| compound | space group | system | theory | remark | result |
|---|---|---|---|---|---|
| (111)-oriented LiPd₃ surface | Pm-3m | - | ML-r2SCAN | - | meta-GGA (r2SCAN) adsorption energy for *C 1.85 eV |
| cubic BeSe(110)/tetragonal SnO₂(110) heterostructure, lattice match 2 | - | - | ML-r²SCAN+rVV10 with HSE06 band edges | - | valence band offset of BeSe with respect to SnO₂ 2.42 eV |
| AgMg₃AsS₆ | P2₁ | - | ML-r2SCAN | - | predicted band-gap energy 1.76 eV |
| PdCu2Ga6 | P-3m1 | - | ML-r2SCAN | - | modulus of rigidity 28.0 GPa |
| FeSe2O5 | Pbcn | (110) surface, from the bulk band edges | ML-r²SCAN+U | - | VBM depth below vacuum 5.63 eV |
| (110)-oriented Mg₂CaSeS₂ surface | Cmc2₁ | - | ML-RPBE | - | CO adsorption energy using the revised PBE functional of Hammer, Hansen and Nørskov -0.26 eV |
| (110)-oriented C₃SbN₃F₈ surface | C2/c | - | ML-r²SCAN+rVV10 | - | specific surface energy 0.14 J/m2 |
| Mg2In2Sb4O15 | P21 | - | ML-r²SCAN, quasi-harmonic to first order | - | r2SCAN-calculated average linear thermal expansivity at T = 300 K 5.2 ppm/°C |
| Na3MnCr3O8 | R-3m | - | ML-HSE06 | - | predicted band-gap energy 3.40 eV |
| Sr2CoZrO6 | Fm-3m | - | ML-HSE06 | - | ion-clamped dielectric constant 5.48 |
| LaAlSiOx glass (La:Al:Si = 68:22:10) | - | - | an ML model of a learned potential | - | mass density (ρ) 5.29 g cm⁻³ |
| Mo₃P/AlP(110) stack | - | - | ML-r²SCAN with HSE06 band edges | this method failed a lab check | Ec − EF at the interface 0.68 eV |
| PbS (lead sulphide) | Fm-3m | Sb_Pb | ML-r²SCAN+rVV10 with HSE06 band edges | further charges may be stable | trap level Et − Ev (0/+) 0.76 eV |
| (001)-oriented Sm₃Mg₂Al surface | P4/mmm | - | ML-r2SCAN | - | meta-GGA (r2SCAN) adsorption energy for *S -3.80 eV |
| Y2Mn3Si | R-3m | neutral Mn vacancy, Mn-rich | ML-r2SCAN | - | defect formation enthalpy ΔHf 1.29 eV |
| crystalline Ru₃Sc on top of HfO₂ | - | - | ML-r2SCAN | a learned potential made the glass | unrelaxed Wad 3.62 J/m2 |
| Fr₂CrSe₂ | Ibam | - | ML-r²SCAN+rVV10 | - | effective mass (holes) 7.9 m₀ |
| KTl2 | P63/mmc | - | ML-r2SCAN | - | bulk modulus K 20.0 GPa |
| Sr3Al3As5 | R-3c | interstitial Sr, in the growth that favours it most | ML-r²SCAN+rVV10 with HSE06 band edges | further charges may be stable | formation energy for EF in the middle of the band gap 2.36 eV |
| LiCuTiSe3 | P21/m | - | ML-r2SCAN | - | effective mass (holes) 0.69 m₀ |
| cubic BaSnO₃(110)/cubic Sc₄C₃(100) heterostructure | - | - | ML-r²SCAN+rVV10 with HSE06 band edges | - | valence band offset of BaSnO₃ with respect to Sc₄C₃ -3.37 eV |
| YAg2BTe4 | P-3m1 | Ag vacancy | ML-r²SCAN+rVV10 with HSE06 band edges | further charges may be stable | trap level Et − Ev (-/0) 0.03 eV |
| AgP₁₅ | P-1 | T = 300 K | ML-r²SCAN+rVV10 | - | isotope-pure lattice thermal conductivity (LTC) 2.99 W/m·K |
| SrIr2VSi | P4/nmm | (101) surface | ML-r2SCAN | - | specific surface energy 1.46 J/m2 |